# A fitted model's guesses for materials that may not exist

crystal	functional	remark	Schottky barrier height for electrons [eV]
Im-3m Cr(110) on R3m MoS2(0001)	ML-r2SCAN+rVV10 with HSE06 band edges	this method failed a lab check	0.6
orthorhombic Ba2ZnAs2(110) with a cubic Pd(111) overlayer	ML-r2SCAN+rVV10 with HSE06 band edges	this method failed a lab check	0.6
tetragonal La2O2Te(101) with a hexagonal Ti3Al(0001) overlayer	ML-r2SCAN+rVV10 with HSE06 band edges	this method failed a lab check	0.7
tetragonal HfO2(001) with a hexagonal Ru2B3(10-12) overlayer	ML-r2SCAN+rVV10 with HSE06 band edges	this method failed a lab check	1.9
hexagonal WSe2(0001) with a tetragonal IrO2(110) overlayer	ML-r2SCAN+rVV10 with HSE06 band edges	this method failed a lab check	1.3
tetragonal ZnAl2Se4(100) with a cubic Cu3Au(100) overlayer	ML-r2SCAN+rVV10 with HSE06 band edges	this method failed a lab check	1.8
Fm-3m TaN(100) on I4/mmm Nd2O2Te(103)	ML-r2SCAN+rVV10 with HSE06 band edges	this method failed a lab check; 4f levels left out	0.5
cubic HoN(100) with a cubic PdSb2(100) overlayer	ML-r2SCAN+rVV10 with HSE06 band edges	this method failed a lab check; 4f levels left out	0.1
tetragonal Sr3SiO5(101) with a rhombohedral Sb(0001) overlayer	ML-r2SCAN+rVV10 with HSE06 band edges	this method failed a lab check	2.7
cubic BaSnO3(100) with a tetragonal Fe2B(101) overlayer	ML-r2SCAN+rVV10 with HSE06 band edges	this method failed a lab check	-0.3
cubic AlP(110) with a hexagonal PtSb(10-11) overlayer	ML-r2SCAN+rVV10 with HSE06 band edges	this method failed a lab check	0.9
tetragonal Ca4As2O(001) with a monoclinic MoTe2(001) overlayer	ML-r2SCAN+rVV10 with HSE06 band edges	this method failed a lab check	1.6
cubic BeS(110) with a cubic SrMg(100) overlayer, lattice match 3	ML-r2SCAN+rVV10 with HSE06 band edges	this method failed a lab check	1.0
cubic CdSe(110) with a cubic Co(100) overlayer	ML-r2SCAN+rVV10 with HSE06 band edges	this method failed a lab check	-0.3
cubic Na3OCl(110) with a tetragonal TiSb2(112) overlayer	ML-r2SCAN+rVV10 with HSE06 band edges	this method failed a lab check	1.5
rhombohedral SrCN2(01-12) with a cubic Cu(110) overlayer	ML-r2SCAN+rVV10 with HSE06 band edges	this method failed a lab check	1.8
orthorhombic Ag2GeO3(011) with a cubic ZrB12(110) overlayer	ML-r2SCAN+rVV10 with HSE06 band edges	this method failed a lab check	-0.1
rhombohedral InF3(10-14) with a tetragonal Nb21S8(100) overlayer, lattice match 2	ML-r2SCAN+rVV10 with HSE06 band edges	this method failed a lab check	0.4
cubic AlSb(110) with a tetragonal MoO2(001) overlayer	ML-r2SCAN+rVV10 with HSE06 band edges	this method failed a lab check	1.2
Pm-3m MgPd(100) on I222 Ag2BaSnS4(010)	ML-r2SCAN+rVV10 with HSE06 band edges	this method failed a lab check	0.9
P63/mmc C(0001) on P63/mmc Sc2O2S(0001)	ML-r2SCAN+rVV10 with HSE06 band edges	this method failed a lab check	1.7
Pm-3n W(110) on F-43m AlP(100)	ML-r2SCAN+rVV10 with HSE06 band edges	this method failed a lab check	0.9
tetragonal AgGaSe2(110) with a cubic TaN(100) overlayer, lattice match 2	ML-r2SCAN+rVV10 with HSE06 band edges	this method failed a lab check	0.3
I4/mmm NbGa3(101) on R3m InSe(0001)	ML-r2SCAN+rVV10 with HSE06 band edges	this method failed a lab check	0.2
monoclinic Ba2ZrO4(010) with a cubic TiC(100) overlayer	ML-r2SCAN+rVV10 with HSE06 band edges	this method failed a lab check	2.9
I4/mcm CuAl2(110) on Pm-3m BaZrO3(100)	ML-r2SCAN+rVV10 with HSE06 band edges	this method failed a lab check	0.7
orthorhombic AlGaN2(010) [wurtzite (10-10)] with a tetragonal MoO2(100) overlayer	ML-r2SCAN+rVV10 with HSE06 band edges	this method failed a lab check	2.5
P63/mmc Ru(0001) on P21/m TiS3(001)	ML-r2SCAN+rVV10 with HSE06 band edges	this method failed a lab check	0.1
cubic La2O3(110) with a hexagonal LaCu2(10-10) overlayer	ML-r2SCAN+rVV10 with HSE06 band edges	this method failed a lab check	1.0
tetragonal MgGeAs2(110) with a tetragonal In(101) overlayer	ML-r2SCAN+rVV10 with HSE06 band edges	this method failed a lab check	0.8
Pm-3m VRh3(100) on P4/nmm BiOI(001)	ML-r2SCAN+rVV10 with HSE06 band edges	this method failed a lab check	-0.6
Pm-3m YPt3(100) on I-42d CaGeN2(001)	ML-r2SCAN+rVV10 with HSE06 band edges	this method failed a lab check	2.5